Estimates for ideal, clean interfaces

Calculations on the cubic niobium-tin(100)/body-centered tetragonal indium(110) interface with ML-r2SCAN+rVV10 yield a work of interfacial separation of 2.53 J m-2.

Calculations on an indium(101)/titanium disilicide (001) (C54 type) stack with ML-r2SCAN+rVV10 (remark: this method has passed no lab check, and failed one on pairs that react) yield a work of separation (WoS) of 1.67 J m-2.

With ML-r2SCAN+rVV10, we obtain for the cubic TmMg(100)/monoclinic Ni$_3$Sn$_4$(100) interface a work of interfacial separation of 3.42 J m-2.

Calculations on C2/m CuAl(10-1) on P-421c Pd4Se(100) with ML-r2SCAN+rVV10 yield a work of interfacial separation of 4.21 J m-2.

Calculations on the body-centered tetragonal indium(001)/MAX-phase Zr$_2$InN(0001) interface with ML-r2SCAN+rVV10 yield a work of interfacial separation of 2.88 J m-2.

With ML-r2SCAN+rVV10, we obtain for the orthorhombic Ru$_2$Si(001)/orthorhombic YGe$_3$(001) interface a work of interfacial separation of 3.12 J m-2.

Calculations on the hexagonal Sc$_5$Ge$_3$(0001)/rhombohedral Sb$_2$TeSe$_2$(0001) interface with ML-r2SCAN+rVV10 (remark: this method failed a lab check: work of separation) yield a work of interfacial separation of 2.01 J m-2.

With ML-r2SCAN+rVV10, we obtain for the tetragonal CoPt(101)/cubic TiRu(100) interface a work of interfacial separation of 4.85 J m-2.